Approximate values from a learned model for possibly hypothetical materials:

| formula | symmetry | case | method | remark | result |
|---|---|---|---|---|---|
| Y3ScO6 | R-3 | Y_Sc | ML-r2SCAN with HSE06 band edges | further charges may be stable | charge-state transition level (0/-1) referenced to the VBM 5.9 eV |
| Ca3VN3 | Cmcm | Ca_i, in the growth that favours it most | ML-r2SCAN with HSE06 band edges | further charges may be stable | formation energy for E_F in the middle of the band gap 3.0 eV |